None of the values below was calculated or measured; each is a machine-learned estimate of what the named method would yield. Some random noise has been added.

Applied to a complex of the S_i defect and a single Br atom replacing O at nearest-neighbour separation in GeO2 (P3121), ML-HSE06 gives the binding energy (drop in energy from two distant neutral defects to one neutral pair) as 2.8 eV.
ML-HSE06 | a single Co interstitial and an extra Ti atom between lattice sites on neighbouring sites in LaAlO3 (R-3c) | pair stabilization energy (energy saved by combining two neutral defects into a neutral complex) | 0.90 eV
[ML-HSE06] The neutral-pair binding energy (positive when the pair is more stable than its separate neutral parts) for the Cl_i defect next to Zn occupying one Sr site in tetragonal SrTiO3 is 3.4 eV.
The table lists the ML-HSE06 defect-pair binding energy (all species neutral, positive for attraction) for Al substituting for Si with one N atom in an interstitial position as its nearest neighbour in α-quartz SiO2 as 1.4 eV.
The entry for the Al interstitial and an interstitial Zn atom side by side in ZnS records the ML-HSE06 pairing energy (isolated neutral defects minus neutral pair, positive if bound) as about 1.08 eV.
As for vanadium at a site normally held by Sc immediately neighbouring an extra Fe atom between lattice sites in bixbyite Sc2O3, the pair stabilization energy (energy saved by combining two neutral defects into a neutral complex) with ML-HSE06 comes out at 1.58 eV.
In the case of one Mo atom in place of a host Zr atom in the first coordination shell of the Co interstitial in monoclinic ZrO2 (remark: all defects neutral), the pairwise binding energy from ML-HSE06 is about 3.95 eV.
Method: ML-HSE06; property: defect-defect binding energy; structure: the Zr interstitial and Ni substituting for Ga in adjacent positions in the GaSb (F-43m) lattice (remark: all defects neutral); value: 1.73 eV.
The defect-pair binding energy (all species neutral, positive for attraction) obtained with ML-HSE06 for CaF2 (Fm-3m) containing the O-on-F substitution and the Si-on-F substitution as nearest neighbours is 3.33 eV.
Modelling the first-neighbour pair formed by a single Sb atom replacing In and the As_In substitutional defect in zinc-blende InP with ML-HSE06, one finds that the binding energy (drop in energy from two distant neutral defects to one neutral pair) is 0.9 eV.
